Surrogate-model predictions

## tetragonal SrTiO3, diffusing H interstitials [-1]
ML-r2SCAN results
migration barrier: 1.08 eV

## SiC (P63mc), interstitially diffusing As [+1], 4H
ML-predicted r2SCAN results
migration barrier: 2.28 eV

## zinc-blende ZnS, Ga atom at an interstitial site [+1]
ML-estimated HSE06 results
rate-limiting migration barrier: 0.96 eV

## orthorhombic YF3, I_F–V_F pair, q = -1
ML-predicted HSE06 results
energy barrier for diffusion (excluding formation): 2.25 eV